Estimates from a network trained on simulations.

Calculations on P63mc PbI2(0001) [4H polytype] on Pa-3 MgSe2(110) with ML-r²SCAN+rVV10 with HSE06 band edges yield a valence offset (film less substrate) of -0.86 eV.